Surrogate-model predictions

estimated r²SCAN+rVV10 predicts that an Ag(111) coating on CeO₂(111) (remark: this method failed a lab check: a work of adhesion's change between two substrates) has a reversible work per unit area to separate the interface into two free surfaces of 0.9 J m⁻².